crystal	symmetry	functional	resistivity times mean free path along best axis [×10⁻¹⁶ Ω m²]
Ti2VGa	Ama2	ML-r2SCAN	20.2